# Predictions of a model fitted to DFT for known or invented materials (not simulated directly)

Pmn21 Cu2HgSiSe4(010) on Pmn21 Cu2ZnSiS4(010); ML-r2SCAN+rVV10 with HSE06 band edges; valence band step from Cu₂ZnSiS₄ to Cu₂HgSiSe₄: 0.27 eV
film of zircon-type HfSiO₄(101) on cubic Si(111), coincidence cell 3; ML-r2SCAN+rVV10 with HSE06 band edges; valence band step from Si to HfSiO₄: -3.50 eV
film of tetragonal AgAlS₂(101) on rhombohedral RbLaO₂(10-14), coincidence cell 2; ML-r2SCAN+rVV10 with HSE06 band edges; valence band step from RbLaO₂ to AgAlS₂: -0.19 eV
film of orthorhombic ScAlO₃(100) on t-ZrO₂(100), coincidence cell 2; ML-r2SCAN+rVV10 with HSE06 band edges; valence band step from ZrO₂ to ScAlO₃: -0.42 eV
P63/mmc AgCoO2(0001) on C2/c SnNb2O6(100); ML-r2SCAN+rVV10 with HSE06 band edges; valence band step from SnNb₂O₆ to AgCoO₂: 0.43 eV
Fm-3m Mg2Ge(111) on F-43m SiC(110), fit 3; ML-r2SCAN+rVV10 with HSE06 band edges; valence band step from SiC to Mg₂Ge: 1.39 eV
P-3m1 PtS2(0001) on P42/nmc HfO2(001); ML-r2SCAN+rVV10 with HSE06 band edges; valence band step from HfO₂ to PtS₂: 2.99 eV
film of trigonal Te(10-10) on monoclinic ZrO₂(110); ML-r2SCAN+rVV10 with HSE06 band edges; valence band step from ZrO₂ to Te: 2.46 eV
film of tetragonal AlGaAs₂(001) [zincblende (100)] on orthorhombic Ge₂ON₂(110); ML-r2SCAN+rVV10 with HSE06 band edges; valence band step from Ge₂ON₂ to AlGaAs₂: 2.16 eV
C2/c Ta2O5(100) on P-3m1 CaMg2N2(10-11); ML-r2SCAN+rVV10 with HSE06 band edges; valence band step from CaMg₂N₂ to Ta₂O₅: -2.96 eV
film of orthorhombic CaCl₂(100) on tetragonal AgGaS₂(101); ML-r2SCAN+rVV10 with HSE06 band edges; valence band step from AgGaS₂ to CaCl₂: -2.24 eV
film of tetragonal LuVO₄(100) on SiO₂(101) [I-42d]; ML-r2SCAN+rVV10 with HSE06 band edges; valence band step from SiO₂ to LuVO₄: 0.46 eV
R3m GeTe(11-20) on P21/c La2SiO5(10-1); ML-r2SCAN+rVV10 with HSE06 band edges; valence band step from La₂SiO₅ to GeTe: 3.30 eV
film of trigonal AlPO₄(0001) on rhombohedral RbPrSe₂(0001), coincidence cell 3; ML-r2SCAN+rVV10 with HSE06 band edges (remark: 4f levels left out); valence band step from RbPrSe₂ to AlPO₄: -4.26 eV
Fm-3m CaO(100) on P4/n SrBr2(110); ML-r2SCAN+rVV10 with HSE06 band edges; valence band step from SrBr₂ to CaO: 1.03 eV
film of monoclinic SrBi₂O₄(100) on corundum-type Cr₂O₃(0001); ML-r2SCAN+rVV10 with HSE06 band edges; valence band step from Cr₂O₃ to SrBi₂O₄: -0.28 eV